Approximate values from a learned model for known or invented materials (not calculations):

ML-r2SCAN run on Ta5CuB2 (I4/mcm), (001) surface finished: specific surface energy = 2.73 J/m²